- Cu15In4Sn (space group P4/mmm): ML-r2SCAN meta-GGA formation energy from the elements 0.01 eV atom⁻¹
- orthorhombic CsLaZnTe3 (space group Cmcm), Cs interstitial migration, ion charge: 1, path: the easiest: ML-HSE06 on a learned potential's paths diffusion barrier 0.35 eV
- a-Ti0.4Hf0.36Ta0.24O2.12: ML-r2SCAN with HSE06's shift (remark: a learned potential made the glass; this method failed a lab check) predicted Tauc band gap 4.28 eV
- CaMoCoO4 (space group Cmcm), (010) surface, from the bulk band edges: ML-r2SCAN+U ionization potential (IP) 5.84 eV
- β-AlxIn1−xGaO3 (x = 0.75)/β-AlGaO3 heterojunction, pseudomorphic on β-Al0.75Ga1.25O3(001): an ML model of a dielectric-dependent hybrid + SOC (remark: this method failed a lab check) valence band offset Ev(first layer) − Ev(second layer) 0.13 eV
- In0.875Ga0.125As0.25P0.75/In0.375Ga0.625As0.8125P0.1875 heterojunction, pseudomorphic on In0.8125Al0.1875As(001): ML-HSE06 + SOC (remark: this method failed a lab check) conduction band offset Ec(second layer) − Ec(first layer) -0.14 eV
- Ta2C(10-10) [P-3m1] contact to SrO(100) [Fm-3m]: ML-r2SCAN+rVV10 with HSE06 band edges (remark: this method failed a lab check) electron barrier height 0.35 eV
- W4Ta5O (space group Immm), (310) surface: ML-r2SCAN meta-GGA vacuum work function 4.50 eV